Machine-learning estimates, not calculations

The first-neighbour pair formed by a single W atom replacing Ga and the Ga interstitial in wurtzite GaN [P63mc] was studied in ML-HSE06 (remark: shallow levels aren't counted), where its ε(+2/+1) referenced to the valence band edge equals 2.13 eV.

The 0 state of Cu interstitial in SiO2 [P3221] (α-quartz) was studied in ML-estimated HSE06, where its migration barrier equals 0.08 eV.

Au on Si's site next to interstitial N in diamond cubic Si was studied in estimated HSE06, where its binding energy (positive if they attract) (Au_Si(0) + N_i(0) → Au_Si–N_i(0)) equals 1.46 eV.

A nearest-neighbor pair of a F interstitial and a B atom occupying a Hf site in monoclinic HfO2 [P21/c] was studied in estimated HSE06, where its binding energy (positive if they attract) (B_Hf(-1) + F_i(0) → B_Hf–F_i(-1)) equals 1.04 eV.

Within estimated HSE06, a complex of Be replacing a C atom and a Be atom occupying a C site in diamond is found to have a binding energy of the complex formed via Be_C(0) + Be_C(+1) → Be_C–Be_C(+1) of 4.34 eV.

The Be_In-Te_P pair in cubic InP [F-43m] was studied in ML-estimated HSE06, where its binding energy, neutral complex from neutral partners equals 1.99 eV.

A complex of substitutional Na on the W sublattice and Si on the S site in 2H-WS2 [P63/mmc] was studied in ML-predicted HSE06, where its binding energy, neutral complex from neutral partners equals 1.98 eV.

Within ML-estimated HSE06, Te on As moving with a neighbouring V_As [+4] in GaAs [F-43m] (zinc-blende) is found to have a rate-limiting migration barrier of 2.22 eV.

Within ML-estimated HSE06, Br at an O site next to Sr replacing a Ge atom in quartz-type GeO2 is found to have a binding energy of the 0 complex of 2.03 eV.

Ag on Cd's site next to As on Te's site in zinc-blende CdTe was studied in estimated HSE06, where its stabilization energy of the pair in Ag_Cd(-1) + As_Te(-1) → Ag_Cd–As_Te(-2) equals -0.35 eV.

Within estimated HSE06, one K atom in an interstitial position and the Li_Y substitutional defect on neighbouring sites in cubic Y2O3 [Ia-3] is found to have a binding energy for Li_Y(+1) + K_i(+1) → Li_Y–K_i(+2) of 0.64 eV.

Within ML-estimated HSE06, a single I atom replacing O as a nearest neighbour of the Be_Ga substitutional defect in beta-Ga2O3 [C2/m] is found to have a stabilization energy of the pair in Be_Ga(-1) + I_O(+1) → Be_Ga–I_O(0) of 1.51 eV.

Ti on Al's site next to Zr on Al's site in zinc-blende AlAs was studied in ML-predicted HSE06 (remark: shallow levels aren't counted), where its (+1/0) level measured from the valence band maximum equals 1.48 eV.

One La atom in place of a host Cu atom next to substitutional Y on the Cu site in Cu2O [Pn-3m] was studied in ML-estimated HSE06, where its complex binding energy, La_Cu(+2) + Y_Cu(+1) → La_Cu–Y_Cu(+3) equals -0.6 eV.

A nearest-neighbor pair of Ta substituting for Hf and F substituting for O in hafnon, HfSiO4 was studied in surrogate HSE06, where its neutral complex dissociation energy equals 1.37 eV.

Cl at an O site paired with Sr at a Zn site in wurtzite ZnO [P63mc] was studied in ML-HSE06, where its binding energy with the Fermi level at the valence band's top equals -0.06 eV.

Within surrogate HSE06, one O atom in an interstitial position and the W-on-La substitution on neighbouring sites in hexagonal La2O3 is found to have an association energy for W_La(+1) + O_i(-2) → W_La–O_i(-1) of 0.81 eV.

A nearest-neighbor pair of substitutional Ti on the Sc sublattice and Sb replacing a Sc atom in cubic Sc2O3 [Ia-3] was studied in ML-estimated HSE06, where its defect-pair binding energy for Sb_Sc(+2) + Ti_Sc(+1) → Sb_Sc–Ti_Sc(+3) equals -0.29 eV.

A complex of iron replacing a zirconium atom and a Sn_Zr substitution in monoclinic ZrO2 [P21/c] was studied in ML-predicted HSE06, where its pair binding energy (Fe_Zr(0) + Sn_Zr(0) → Fe_Zr–Sn_Zr(0)) equals 0.1 eV.

Ti on Zr's site next to interstitial H in HfZrO4 [Pc] (an ordered alloy) was studied in surrogate HSE06, where its equilibrium binding energy at mid-gap equals 0.17 eV.

A complex of substitutional Nb on the W sublattice and Zn at a W site in 2H-WSe2 [P63/mmc] was studied in ML-estimated HSE06, where its binding energy (positive if they attract) (Nb_W(-1) + Zn_W(0) + h⁺ → Nb_W–Zn_W(0)) equals 0.39 eV.

Within ML-HSE06, a vanadium atom occupying a silicon lattice site adjacent to a tin atom occupying a silicon lattice site in 4H-SiC is found to have a binding energy of the complex (E$_{F}$ = E$_{v}$ + E$_{g}$/2, isolated defects minus complex) of 0.09 eV.

A complex of an extra, interstitial F atom and a Li interstitial in sinoite (Si2N2O) was studied in ML-estimated HSE06 (remark: shallow levels aren't counted), where its thermodynamic charge transition level (0/-2) from the valence band equals 5.27 eV.

Within ML-estimated r2SCAN, the interstitial Se atom [+2] in BN [P63/mmc] (hexagonal) is found to have a rate-limiting migration barrier of 0.38 eV.

Within ML-predicted HSE06, the Mo-on-Al substitution with a single S atom replacing O as its nearest neighbour in α-Al2O3 (remark: shallow levels aren't counted) is found to have a transition level above valence band (-2/-3) of 8.01 eV.

Within ML-predicted HSE06, Si on the Ca sublattice with substitutional S on the F site as its nearest neighbour in CaF2 [Fm-3m] is found to have a binding energy of the neutral pair of 3.47 eV.

Within estimated HSE06, Sn_int [+2] in Y3Al5O12 [Ia-3d] (garnet) is found to have a rate-limiting migration barrier of 0.94 eV.

The Ge interstitial and one Al atom in place of a host Ge atom on neighbouring sites in diamond-cubic Ge [Fd-3m] was studied in surrogate HSE06, where its binding energy (positive if they attract) (Al_Ge(-1) + Ge_i(+2) → Al_Ge–Ge_i(+1)) equals 1.28 eV.

Within ML-predicted HSE06, the complex formed by vanadium at an interstitial site and a Sr atom occupying a La lattice site in rhombohedral AlLaO3 [R-3c] is found to have a binding energy for (Sr_La-vanadium_i) (q = -1) formed from Sr_La (q = -1) + vanadium_i (q = 0) (positive = bound) of 0.24 eV.

Within ML-HSE06, a defect pair of an Ag substitutional on Ge and interstitial vanadium in zinc-blende Si0.5Ge0.5 [F-43m, cubic] (ordered arrangement of the alloy atoms) is found to have a pair binding energy ((Ag_Ge-vanadium_i)^{•} formed from Ag_Ge^{×} + vanadium_i^{•}, positive means attraction) of 1.28 eV.

One Li atom in place of a host Mg atom adjacent to a single Zr atom replacing Mg in rock-salt MgO was studied in ML-HSE06, where its charge-neutral pair binding energy equals 5.78 eV.

As at a site normally held by O as a nearest neighbour of the Ga_Sn substitutional defect in rutile SnO2 was studied in ML-predicted HSE06, where its fixed-charge binding energy (q = +4) equals 3.4 eV.